compound & functional & remark & reversible work per unit area to separate the interface into two free surfaces [J/m²] \\
\hline
ruthenium(0001) deposited on dimolybdenum nitride (100) (anti-anatase structure) & ML-r2SCAN+rVV10 & this method failed a lab check & 4.32 \\
osmium(0001) deposited on titanium dioxide (101) (rutile structure) & ML-r2SCAN+rVV10 & this method failed a lab check & 1.67 \\
lead(001) deposited on TaN-ended tantalum nitride (0001) (ε-TaN structure) & ML-r2SCAN+rVV10 & this method failed a lab check & 1.08 \\
Sb(0001) on Bi2O3(010) (bismite structure) & ML-r2SCAN+rVV10 & this method failed a lab check & 0.27 \\
vanadium(110) deposited on yttrium monosilicide (111) (CrB structure) & ML-r2SCAN+rVV10 & this method failed a lab check & 3.33 \\
nickel(001) deposited on tungsten monoboride (112) (α-MoB structure) & ML-r2SCAN+rVV10 & this method failed a lab check & 4.70 \\
palladium(001) deposited on lithium chloride (001) (rock salt structure) & ML-r2SCAN+rVV10 & this method failed a lab check & 0.63 \\
cobalt aluminide (110) deposited on lanthanum indate (100) (orthorhombic perovskite structure) & ML-r2SCAN+rVV10 & this method failed a lab check & 2.00 \\
gold(111) deposited on Si-ended trimolybdenum silicide (110) (A15 structure) & ML-r2SCAN+rVV10 & this method failed a lab check & 2.57 \\
CuAu(101) deposited on tungsten dioxide (111) (tugarinovite structure) & ML-r2SCAN+rVV10 & this method failed a lab check & 1.44 \\
Al(111) on TiC(001) (rock salt structure) & ML-r2SCAN+rVV10 & this method failed a lab check & 2.14 \\
ruthenium aluminide (110) deposited on germanium dioxide (0001) (quartz structure) & ML-r2SCAN+rVV10 & this method failed a lab check & 0.59 \\
osmium(0001) deposited on aluminum nitride (11−20) (wurtzite structure) & ML-r2SCAN+rVV10 & this method failed a lab check & 2.43 \\
Ru(0001) on SrF2(110) (fluorite structure) & ML-r2SCAN+rVV10 & this method failed a lab check & 0.54 \\
ruthenium(0001) deposited on Pb-ended lead titanate (100) (tetragonal perovskite structure) & ML-r2SCAN+rVV10 & this method failed a lab check & 1.15 \\
CuZn(110) on VSi-ended V3Si(001) (A15 structure) & ML-r2SCAN+rVV10 & this method failed a lab check & 3.41 \\
strontium(111) deposited on aluminum fluoride (11−20) (rhombohedral trifluoride structure) & ML-r2SCAN+rVV10 & this method failed a lab check & 0.99 \\
Sb(0001) on PbWO4(101) (scheelite structure) & ML-r2SCAN+rVV10 & this method failed a lab check & 0.25 \\
gold(001) deposited on lithium gallate (010) (β-NaFeO2 structure) & ML-r2SCAN+rVV10 & this method failed a lab check & 0.96 \\
cadmium(0001) deposited on lanthanum oxychloride (001) (matlockite structure) & ML-r2SCAN+rVV10 & this method failed a lab check & 0.30 \\
CuPd(110) deposited on germanium dioxide (0001) (quartz structure) & ML-r2SCAN+rVV10 & this method failed a lab check & 0.47 \\
platinum(001) deposited on lanthanum gallate (010) (orthorhombic perovskite structure) & ML-r2SCAN+rVV10 & this method failed a lab check & 2.11 \\
chromium(110) deposited on cobalt disilicide (110) (fluorite structure) & ML-r2SCAN+rVV10 & this method failed a lab check & 4.38 \\
lead(111) deposited on tungsten trioxide (−101) (monoclinic tungsten trioxide structure) & ML-r2SCAN+rVV10 & this method failed a lab check & 0.51 \\
Bi(0001) on MoB2(10−14) (rhombohedral MoB2 structure) & ML-r2SCAN+rVV10 & this method failed a lab check & 1.16 \\
silver(001) deposited on hafnium carbide (110) (rock salt structure) & ML-r2SCAN+rVV10 & this method failed a lab check & 2.54 \\
CuPd(110) on Sc-ended ScB2(0001) (aluminium diboride structure) & ML-r2SCAN+rVV10 & this method failed a lab check & 4.19 \\
Mg(0001) on Mg-ended KMgF3(001) (cubic perovskite structure) & ML-r2SCAN+rVV10 & this method failed a lab check & 0.36 \\
Rh(001) on Ti-ended Ti2AlC(0001) (211 MAX structure) & ML-r2SCAN+rVV10 & this method failed a lab check & 6.44 \\
thallium(0001) deposited on strontium stannate (001) (orthorhombic perovskite structure) & ML-r2SCAN+rVV10 & this method failed a lab check & 0.81 \\
cadmium(0001) deposited on titanium disilicide (001) (C54 structure) & ML-r2SCAN+rVV10 & this method failed a lab check & 1.42 \\
Rh(001) on Mo2N(001) (anti-anatase structure) & ML-r2SCAN+rVV10 & this method failed a lab check & 4.41 \\